Machine-learning estimates for known or invented materials (not first-principles results).

| Crystal | Space group | System | Functional | Remark | Result |
|---|---|---|---|---|---|
| trigonal Hf$_6$ON$_2$ | P-31m, No. 162 | - | ML-r2SCAN | - | resistivity ρ at 300 K 91 uOhm cm |
| NaAlS2 | R-3m | interstitial Al, in the growth that favours it most | ML-r²SCAN with HSE06 band edges | further charges may be stable | formation energy for E$_F$ in the middle of the band gap 2.45 eV |
| monoclinic HfTiTeWO$_8$ | P2$_1$/m, No. 11 | - | ML-r2SCAN | - | bulk modulus K 85 GPa |
| tetragonal Fr$_4$NaYSi$_4$PdO$_{13}$ | I4$_1$md, No. 109 | - | ML-HSE06 | - | high-frequency relative permittivity 2.80 |
| amorphous Zn47Sn29Al17Ga7 oxide | - | - | ML-r2SCAN | a learned potential made the glass | zero-frequency dielectric constant 13.0 |
| Lu2C | R-3m | - | ML-r²SCAN+rVV10, quasi-harmonic to first order | - | r²SCAN orientation-averaged coefficient of linear thermal expansion at 300 K 6.9 ppm/°C |
| CdSe (0001) covered by NbCr$_2$ | - | - | ML-r²SCAN with HSE06 band edges | this method failed a lab check | n-type Schottky barrier height -0.43 eV |
| hexagonal strontium telluride | P6$_3$/mmc, No. 194 | (11-28) surface plane | ML-r²SCAN+rVV10 | - | surface energy γ 0.61 J m⁻² |